K₂SmUAs₃O₁₂ (space group P-1, No. 2) | ML-r2SCAN | energy of formation -2.33 eV/atom